Estimated by a model fitted to DFT

{"compound": "L10 MnPt(110) grown on tetragonal La₂O₂Te(103)", "method": "ML-r2SCAN+rVV10", "remark": "this method failed a lab check: work of separation", "work of separation [J/m²]": 1.4}
{"compound": "orthorhombic Y₃Ge₅(011) grown on tetragonal AlGaAs₂(001) [zincblende (100)]", "method": "ML-r2SCAN+rVV10", "remark": "this method failed a lab check: work of separation", "work of separation [J/m²]": 1.43}